# Properties predicted by machine learning (not calculations)

K₂Ni₂PdS₄ [Fmmm, #69]
functional: ML-r²SCAN+rVV10
electron mass (along c): 1.42 m_e